compound; space group; theory; result
CaHgCdBr6; P-6; ML-r2SCAN meta-GGA; electronic permittivity by r2SCAN 3.91
CdZnSe2; I-42d; ML-r2SCAN meta-GGA; mean electron mass 0.113 electron masses
HgBeS2; I-42d; ML-r²SCAN, quasi-harmonic to first order; mean linear thermal expansion at 300 K by r2SCAN 8.2 10⁻⁶/K
RbAg3S2; Fd-3m; ML-HSE06 hybrid DFT; estimated band gap 2.52 eV